- Al0.1875Ga0.8125P0.6875Sb0.3125/Si1−xGex (x = 0.6875) heterojunction on Si(001): ML-HSE06 + SOC (remark: this method failed a lab check) hole barrier from Al0.1875Ga0.8125P0.6875Sb0.3125 into Si0.3125Ge0.6875 -0.1 eV